README: all listed values are machine-learned estimates of what the stated method would give and should not be cited as calculations or measurements. Some random noise has been added.

Going by ML-estimated DFT-HSE06, the binding energy (positive if they attract) (between neutral defects) for Na in an interstitial position adjacent to O in an interstitial position in GaSb should be 1.0 eV.
For a vacancy of Cu next to Li on Cu's site in Cu2O (Pn-3m), the binding energy (positive if they attract) (between neutral defects) expected from ML-estimated DFT-HSE06 is about 0.67 eV.
When the N_Se–Ag_i complex in 2H-WSe2 is treated with ML-estimated DFT-HSE06, the binding energy of the complex for neutral defects (positive if bound) is 2.6 eV.
Estimated association energy (neutral defects, energy cost of separating the pair) for a pair made of substitutional H on the F site and a B interstitial (H<sub>F</sub>–B<sub>i</sub>) in fluorite CaF<sub>2</sub> (ML-estimated DFT-HSE06): 3.6 eV.
Going by ML-estimated DFT-HSE06, the association energy for neutral defects (energy released on pairing) for an interstitial W atom complexed with Ru at the Ga position in cubic GaAs should be 1.58 eV.
In ML-estimated DFT-HSE06, the E_bind for neutral pair from neutral constituents (energy released on pairing) associated with a selenium atom occupying a sulfur lattice site next to a bromine atom occupying a sulfur lattice site (Se_S–Br_S) in 2H-tungsten(IV) sulfide (P6_3/mmc) is 0.53 eV.
With exchange and correlation described by ML-estimated DFT-HSE06, the binding energy of the complex (neutral pair from neutral constituents, energy cost of separating the pair) for Hf on Si's site next to interstitial Mn in ZrSiO4 (I41/amd) is about 0.31 eV.
The ML-estimated DFT-HSE06 data give the Eb (positive if bound) for neutral pair from neutral constituents for Cr on Zr's site next to interstitial Cl in ZrSiO4 (I41/amd) as 2.6 eV.
Evaluating the E_b (neutral pair from neutral constituents, positive if bound) for a Zn interstitial defect complexed with a Sc substitutional on Sn (Zn_i–Sc_Sn) in cassiterite (SnO2) with ML-estimated DFT-HSE06 gives 3.17 eV.
We report the ML-estimated DFT-HSE06 Eb for neutral defects (energy released on pairing) for Sr on Sn's site next to Ti on Sn's site in alpha-SnO (P4/nmm) as 0.3 eV.
Checked the ML-estimated DFT-HSE06 binding energy (positive if they attract) (between neutral defects) for a complex of a vacancy on the S sublattice and a Cr interstitial defect (V_S–Cr_i) in 2H-tungsten disulfide and got 2.0 eV.
If you need the E_bind (positive means attraction) for neutral defects for Mg on Hf's site next to P on Hf's site in HfSiO4 (I41/amd), ML-estimated DFT-HSE06 gives about 6.29 eV.
The ML-estimated DFT-HSE06 data give the binding energy of the complex (positive if bound) for neutral defects for the arsenic-lithium pair (As_O–Li_i) in rhombohedral perovskite LaAlO3 as 4.00 eV.
For the E_bind (> 0 is attractive) for neutral defects for Ga on Ti's site next to interstitial Hf in tetragonal SrTiO3 (I4/mcm), the ML-estimated DFT-HSE06 value is about 3.2 eV.
With ML-estimated DFT-HSE06, the pairing energy (neutral defects, positive = bound) for Ge on Zn's site next to Hf on Zn's site in zinc-blende ZnSe (F-43m) is about 1.20 eV.
